# Machine-learning estimates for possibly hypothetical materials

ML-r2SCAN+rVV10 gives amorphous indium aluminum tungsten oxide (Al/(In+Al+W) = 0.19, W/(In+Al+W) = 0.14) (remark: a learned potential made the glass) a formation energy of -2.13 eV atom⁻¹.
ML-r2SCAN+rVV10 predicts that amorphous Al59Zr26Hf10Y5 oxynitride with 50% N (remark: a learned potential made the glass) has a formation energy of -2.40 eV atom⁻¹.
ML-r2SCAN+rVV10 gives a-B₀.₆₄C₀.₂₀₂N₀.₁₅₇:H (11 at.% H, ρ = 3.148 g/cm³) (remark: a learned potential made the glass) a formation energy of 0.06 eV atom⁻¹.
ML-r2SCAN+rVV10 gives amorphous zinc gallium silicon oxide (Zn₀.₈Ga₀.₁Si₀.₁O₁.₁₅) (remark: a learned potential made the glass) a formation energy of -1.80 eV atom⁻¹.
ML-r²SCAN predicts that Al-Si-B-La metallic glass (18 at.% Si, 4 at.% B and 4 at.% La, balance Al) (remark: a learned potential made the glass) has a formation energy of 0.04 eV atom⁻¹.
ML-r2SCAN+rVV10 gives amorphous Si90Cu7Ca3 oxynitride with 71% N (remark: a learned potential made the glass) a formation energy of -1.51 eV atom⁻¹.
ML-r2SCAN+rVV10 predicts that amorphous Si27In21Te52 (remark: a learned potential made the glass) has a formation energy of -0.08 eV atom⁻¹.
ML-r2SCAN+rVV10 predicts that amorphous tantalum niobium lanthanum oxide (Nb/(Ta+Nb+La) = 0.3, La/(Ta+Nb+La) = 0.13) (remark: a learned potential made the glass) has a formation energy of -3.08 eV atom⁻¹.
ML-r2SCAN+rVV10 gives a-Zr-H-N (33 at.% H and 18 at.% N, balance Zr, ρ = 2.744 g/cm³) (remark: a learned potential made the glass) a formation energy of -0.72 eV atom⁻¹.
ML-r2SCAN+rVV10 gives amorphous Sn53Zr30Se9In8 oxide (remark: a learned potential made the glass) a formation energy of -2.31 eV atom⁻¹.
ML-r2SCAN+rVV10 predicts that amorphous barium boron oxide (B/(Ba+B) = 0.32) (remark: a learned potential made the glass) has a formation energy of -2.97 eV atom⁻¹.
ML-r2SCAN+rVV10 gives amorphous C71As29 oxide (remark: a learned potential made the glass) a formation energy of -1.82 eV atom⁻¹.
ML-r2SCAN+rVV10 gives amorphous tin indium silicon oxide (Sn₀.₇₉In₀.₁₅Si₀.₀₆O₁.₉₂₅) (remark: a learned potential made the glass) a formation energy of -1.81 eV atom⁻¹.
ML-r2SCAN+rVV10 gives amorphous yttrium hafnium zirconium oxide (Hf/(Y+Hf+Zr) = 0.24, Zr/(Y+Hf+Zr) = 0.24) (remark: a learned potential made the glass) a formation energy of -3.77 eV atom⁻¹.
ML-r2SCAN+rVV10 gives a-As-Se-Ge (38 at.% Se and 13 at.% Ge, balance As) (remark: a learned potential made the glass) a formation energy of -0.02 eV atom⁻¹.
ML-r²SCAN gives Fe-Co-Ni-P metallic glass (25 at.% Co, 21 at.% Ni and 9 at.% P, balance Fe) (remark: a learned potential made the glass) a formation energy of -0.03 eV atom⁻¹.
ML-r2SCAN+rVV10 predicts that amorphous Zr42Si30Hf23Ti5 oxide (remark: a learned potential made the glass) has a formation energy of -3.42 eV atom⁻¹.
ML-r2SCAN+rVV10 predicts that amorphous Te79Ba14Hf7 oxide (remark: a learned potential made the glass) has a formation energy of -1.54 eV atom⁻¹.
ML-r2SCAN+rVV10 gives amorphous titanium bismuth germanium aluminum oxide (Bi/(Ti+Bi+Ge+Al) = 0.12, Al/(Ti+Bi+Ge+Al) = 0.09, Ge/(Ti+Bi+Ge+Al) = 0.08) (remark: a learned potential made the glass) a formation energy of -2.97 eV atom⁻¹.
ML-r2SCAN+rVV10 gives amorphous Si72O14H14 at 2.318 g/cm³ (remark: a learned potential made the glass) a formation energy of -0.33 eV atom⁻¹.
ML-r2SCAN+rVV10 predicts that amorphous Ni69K22Al9 oxide (remark: a learned potential made the glass) has a formation energy of -1.60 eV atom⁻¹.
ML-r2SCAN+rVV10 gives amorphous niobium barium oxide (Ba/(Nb+Ba) = 0.43) (remark: a learned potential made the glass) a formation energy of -3.09 eV atom⁻¹.
ML-r²SCAN predicts that Fe-Ti metallic glass (24 at.% Ti, balance Fe) (remark: a learned potential made the glass) has a formation energy of 0.03 eV atom⁻¹.
ML-r²SCAN gives Zr-Ni-Ta metallic glass (25 at.% Ni and 3 at.% Ta, balance Zr) (remark: a learned potential made the glass) a formation energy of -0.09 eV atom⁻¹.